| Crystal | Space group | System | Theory | Remark | Result |
|---|---|---|---|---|---|
| rhombohedral La<sub>3</sub>MnO<sub>2</sub> | R-3 | - | ML-r2SCAN | - | electron-phonon resistivity at 300 K 148 μΩ-cm |
| Ti4P3 on CdSe(000-1) | - | - | ML-r2SCAN | - | interface energy 0.13 J m⁻² |
| LaHfInHg | Pm | - | ML-r2SCAN | - | enthalpy of formation -0.37 eV per atom |
| Ti<sub>2</sub>CCl<sub>2</sub> contact to monolayer MoTe<sub>2</sub> | - | - | ML-r2SCAN+rVV10 | - | work of adhesion W<sub>adh</sub> for rigid separation 0.27 J m⁻² |
| orthorhombic Cu<sub>2</sub>SiTe<sub>2</sub>S | Cmc2<sub>1</sub> | - | ML-r2SCAN and r2SCAN+rVV10 | - | electronic part of the relative permittivity (ε<sub>el</sub>) 11.7 |
| Sn12Sb8Te9P4 | R-3m | (11-20) surface | ML-r2SCAN+rVV10 | - | work function 4.43 eV |
| orthorhombic Sr<sub>4</sub>P | Fdd2 | - | ML-HSE06 | - | predicted VBM–CBM gap 0.00 eV |
| Fm-3m PtIn2(111) on P-1 HfZrO4(101) [baddeleyite (-101)] | - | - | ML-r2SCAN+rVV10 with HSE06 band edges | this method failed a lab check | Schottky barrier Φ<sub>n</sub> 1.67 eV |
| a-As<sub>31</sub>S<sub>7</sub>Se<sub>53</sub>Te<sub>9</sub> | - | - | an ML model of a learned potential | - | mass density 4.27 g/cm3 |
| Cu2InAlSeS3 | P1 | F on Se's site | an ML model of the study of a defect (r2SCAN, against HSE06's band edges) | further charges may be stable | defect formation energy E<sub>f</sub> (E<sub>F</sub> at midgap, most favorable chemical potentials) 1.59 eV |
| rhombohedral Rb<sub>2</sub>YSbS<sub>4</sub> | R-3m | point defect S<sub>Y</sub> | ML-r2SCAN+rVV10 with HSE06 band edges | further charges may be stable | (+/0) charge transition level above the VBM 0.42 eV |
| orthorhombic K<sub>6</sub>Zn<sub>4</sub>Te<sub>9</sub>Pb<sub>2</sub> | Pmm2 | - | ML-r2SCAN+rVV10 | without LO-TO splitting | highest phonon wavenumber at q = 0 (without LO–TO splitting) 195 1/cm |
| orthorhombic LaNiSi<sub>3</sub>(131) slab | Cmmm | - | ML-BEEF-vdW, on RPBE's structures | - | O adsorption energy (BEEF-vdW) -1.55 eV |
| cubic Bi<sub>3</sub>Sc<sub>5</sub>O<sub>12</sub> | Ia-3d | V<sub>O</sub> migration, ion charge: -2, path: the easiest | ML-HSE06 on a learned potential's paths | - | migration energy 0.61 eV |
| interface between NiAl (110) and TaB (101) | - | - | ML-r2SCAN+rVV10 | this method failed a lab check | work of separation 3.60 J m⁻² |
| triclinic C<sub>11</sub>H<sub>11</sub>ClN<sub>2</sub>O<sub>6</sub>S | P-1 | - | ML-r2SCAN | - | average linear thermal expansion coefficient at 300 K 21.9 10⁻⁶/K |